These calculated values have been blurred a little, so none is exact

[approximate HSE06] alpha-Al2O3 [R-3c], single F atom replacing O and La at a site normally held by Al side by side: stabilization energy of the pair in F_O(+1) + La_Al(+1) → F_O–La_Al(+2) = 0.46 eV
[approximate HSE06] HfO2 [Pca21], C_O-Mg_Hf pair (remark: the host may rearrange around C_O(+6); C_O(+6) may not be converged): binding energy of the +4 complex = 3.41 eV
[approximate HSE06] beta-Si3N4 [P63/m], Si_N-Ti_Si complex (remark: some electrons of Si_N–Ti_Si(-4) may be the host's own; Si_N–Ti_Si(-4) may not be converged): reaction energy gain for Si_N(-1) + Ti_Si(-2) + e⁻ → Si_N–Ti_Si(-4) = 0 eV
[approximate HSE06] baddeleyite (ZrO2), Y substituting for Zr in the first coordination shell of a single La atom replacing Zr: association energy for La_Zr(0) + Y_Zr(0) → La_Zr–Y_Zr(0) = 0.96 eV